# Properties predicted by machine learning

crystalline Cr3ZrN4 on amorphous ZrO2 with 7 O/nm² between them by ML-r²SCAN (remark: a learned potential made the glass) => unrelaxed work of adhesion 3.7 J/m2